Estimates from a network trained on simulations (not first-principles results).

tetragonal Ca<sub>4</sub>HfO<sub>24</sub>Si<sub>7</sub>Sr<sub>4</sub> (P4/nmm) by ML-r2SCAN → static permittivity 12.1
cubic MgSr<sub>26</sub>O<sub>27</sub> (magnesium strontium oxide) (F-43m) by ML-HSE06 → predicted band gap 4.60 eV
bilayer TiTeS by ML-r²SCAN+rVV10 (remark: this method failed a lab check) → work of separation 0.319 J/m²
orthorhombic W<sub>7</sub>C<sub>3</sub> (tungsten carbide) (Pnma) by ML-PBEsol → predicted band gap 0.00 eV
β-Al1.25Ga0.75O3/β-Al0.25In0.5Ga1.25O3 on β-Ga2O3(−201) by an ML model of a dielectric-dependent hybrid+SOC (remark: this method failed a lab check) → electron barrier from the first layer into the second -1.10 eV
monolayer GeS on Ir(100) by ML-r²SCAN+rVV10 → unrelaxed work of separation 3.47 J/m²
P2SeO7 (Pa-3) by ML-r²SCAN0 (remark: without LO-TO splitting) → top optical phonon 1321 cm-1
orthorhombic Cu<sub>3</sub>HSm<sub>4</sub> (Pmm2), (0 0 1) face by an ML model of the study of adsorption in HSE06 (starting from r²SCAN's structures) → adsorption energy of NH3 by HSE06 -0.73 eV
ZrC/CdTe(110) contact by ML-r2SCAN → interface energy 0.70 J/m²
Hg3WO6 (Pa-3), neutral Hg vacancy, Hg-rich by ML-r2SCAN → defect formation energy 2.79 eV
FrBi(SO4)2 (R-3) by ML-r2SCAN (remark: without LO-TO splitting) → top optical phonon 1229 cm-1
Ca5Si3 on AlN(000-1) by ML-r2SCAN → interface energy 1.55 J/m²
Cs2GeSe5 (P-1) by ML-HSE06 → electronic permittivity 4.52
ZnPtF<sub>6</sub>(11-20) [R-3]/WS<sub>2</sub>(0001) [P6<sub>3</sub>/mmc] stack by ML-r²SCAN+rVV10 with HSE06 band edges → valence offset (film less substrate) -3.74 eV
a-Ge<sub>0.06</sub>As<sub>0.62</sub>Se<sub>0.32</sub> by ML-r²SCAN+D3 (remark: a learned potential made the glass) → formation energy 0.04 eV/atom
CuZn2InSe4 (I-42m), (101) surface, from the bulk band edges by ML-r2SCAN → ionization energy 5.32 eV